Machine-learning estimates, not calculations

formula & case & method & remark & transition level below conduction band (-1/-3) [eV] \\
\hline
m-HfO2 & substitutional Mn on the Hf site paired with the C-on-O substitution at nearest-neighbour distance & ML-HSE06 & shallow levels aren't counted & 1.78 \\